Machine-learning estimates, not calculations

When the C_O-Cu_Si associate in α-quartz silicon dioxide [P3221] is calculated with ML-estimated HSE06 (remark: shallow levels aren't counted), the charge-state transition level (+1/-1) referenced to the VBM is 3.44 eV.